crystal, symmetry, method, result
HfZn2Co, P4/mmm, ML-r²SCAN, interband ε2 (1 eV) 34.7
ordered VW1.5Mo0.5, P1, ML-r²SCAN, interband ε2 (1.5 eV) 32.0
K2Mn3Se4, P2/c, ML-r²SCAN, Curie Weiss temperature -1100 K
Li2Mn3Ge3O10, C2/c, ML-r2SCAN+U, magnetisation 0.000 T